Rough figures, taken from calculations and perturbed at random.

[approximate HSE06] The binding energy E$_{b}$ for Fermi energy at mid-gap (positive means attraction) for the Ti–H complex (Ti$_{Ga}$–H$_{i}$) in β-Ga$_{2}$O$_{3}$ is -0.59 eV.
Q: What is the approximate PBE0 binding energy E$_{b}$ for (Ge$_{Y}$-N$_{O}$)$^{••••}$ formed from Ge$_{Y}^{•}$ + N$_{O}^{•••}$ (positive means attraction) for the Ge–N complex (Ge$_{Y}$–N$_{O}$) in bixbyite Y$_{2}$O$_{3}$? A: 1.6 eV.
The binding energy E$_{b}$ for (C$_{O}$-N$_{O}$)′′′ formed from C$_{O}$′′ + N$_{O}$′ (positive means attraction) obtained with approximate PBE0 for the C–N complex (C$_{O}$–N$_{O}$) in monoclinic ZrO$_{2}$ (remark: a level of C_O–N_O may be missing) is -0.57 eV.
For the C–Se complex (C$_{P}$–Se$_{P}$) in zinc-blende InP (F$\bar{4}$3m, cubic), the approximate HSE06 binding energy E$_{b}$ for Fermi energy at mid-gap (positive means attraction) is 0.55 eV.
System: the Ga–O complex (Ga$_{As}$–O$_{As}$) in zinc-blende GaAs (F$\bar{4}$3m, cubic); functional: approximate HSE06; binding energy E$_{b}$ for (Ga$_{As}$-O$_{As}$)′ formed from Ga$_{As}$′′ + O$_{As}^{•}$ (positive means attraction): 0.88 eV.
Here the binding energy E$_{b}$ for Fermi level at the host's own trapped hole's level (positive means attraction) for the Zn–Zr complex (Zn$_{In}$–Zr$_{In}$) in bixbyite In$_{2}$O$_{3}$ (Ia$\bar{3}$, cubic) (remark: the host may rearrange around Zn_In(+1)) is given by approximate HSE06 as -0.40 eV.
